CaPd (#194), (21$\bar{3}$0)-oriented surface by ML-r2SCAN → surface energy 0.83 J/m2
YIn on InGaAs2(110) by ML-r²SCAN with HSE06 band edges (remark: this method failed a lab check) → electron barrier -0.23 eV
AgGaLaSe$_3$ (#205) by ML-r2SCAN → shear modulus 16.8 GPa
YInSbTe2 (Cc), at 300 K by ML-r²SCAN+rVV10 → isotopically pure lattice thermal conductivity 1.39 W/(m K)
BTe$_4$Ti$_6$ (#63), (130)-oriented surface by ML-r2SCAN → work function 3.78 eV
ordered Y$_4$Si$_{2.5}$Ge$_{0.5}$ (#82) by ML-r2SCAN → bulk modulus 71 GPa
Be$_3$Bi$_2$Cl$_{12}$ (#38) by ML-r2SCAN → electronic permittivity by r2SCAN 3.15
Cr$_{19}$NdO$_{48}$ (#146), (11$\bar{2}$0)-oriented surface by ML-r2SCAN (remark: 4f levels left out) → ionization energy 7.16 eV
GeO$_5$Se (#15) by ML-r2SCAN → predicted band gap 2.77 eV
Na2CoO3 (Pbam) by ML-r²SCAN+rVV10 → shear modulus 44.6 GPa
ordered BaTe$_{0.2}$S$_{0.8}$ (#87) by ML-r²SCAN+rVV10 → formation energy -2.38 eV/atom
H$_{14}$SSe$_{17}$ (#2) by ML-r²SCAN+rVV10 → mean electron effective mass 1.52 m_e
CuNa$_3$Ni$_4$O$_{12}$ (#115), (100)-oriented surface by ML-r2SCAN → surface energy 0.77 J/m2
In (indium metal) (#139), dilute-limit Ir incorporation by ML-r2SCAN → heat of solution from its element 0.75 eV
Hf$_2$Ga/InGaP$_2$ (110) by ML-r2SCAN → interface energy -0.09 J/m²
ordered Ti$_{0.5}$Zr$_{0.5}$Zn (#123) by ML-r2SCAN → predicted band gap 0.00 eV
DyGa (#63), (010)-oriented surface by ML-r2SCAN → surface energy 0.84 J/m2
CuRaS$_3$Sc (#63) by an ML model of an optimally tuned hybrid with spin-orbit coupling → predicted band gap 2.13 eV
C$_{12}$IrMg$_6$Nb$_{18}$Ru$_3$ (#156) by ML-r2SCAN → predicted band gap 0.00 eV
Pd4Au5Ge (C2/m) by ML-r2SCAN → predicted band gap 0.00 eV
Co$_2$Ge (dicobalt germanide) (#69) by ML-r2SCAN → predicted band gap 0.00 eV
film of cubic RbCl (110) on tetragonal SnF$_4$ (001), fit 2 by ML-r²SCAN+rVV10 with HSE06 band edges → valence offset (film less substrate) 4.54 eV
1L-SnSe on an Au (111) electrode by ML-r²SCAN+rVV10 → unrelaxed work of separation 0.89 J/m²